CuN2 in I4/mmm, #139
functional: ML-r²SCAN
remark: without LO-TO splitting
maximum zone-center phonon frequency (no LO-TO splitting): 2037 cm^-1

HfCu4O4 (001) surface in I4_1/a, #88
functional: ML-r2SCAN+rVV10
ionization potential: 5.2 eV

hexagonal Zr (0001) on top of cubic Dy2O3 (110)
functional: ML-r2SCAN+rVV10 with HSE06 band edges
remark: this method failed a lab check; 4f levels left out
n-type Schottky barrier: 1.0 eV

Ca (001) on top of tugarinovite-structured MoO2 (−101)
functional: ML-r2SCAN+rVV10
remark: this method failed a lab check
ideal work of separation: 2.5 J m-2

Sc4AgGa3 in P4/mmm
functional: ML-r²SCAN
B0: 86 GPa

copper containing dissolved selenium at 750 kelvin
functional: ML-r²SCAN
segregation free energy at grain boundaries (ΔF_seg): -0.8 eV

amorphous Ge34Si14S52
functional: ML-HSE
remark: a learned potential made the glass
estimated electronic gap not counting tail states: 2.3 eV

Li2BeSiSe4 in C2/c
functional: ML-r2SCAN, without spin-orbit coupling, over all directions
conduction-band effective mass: 0.6 m0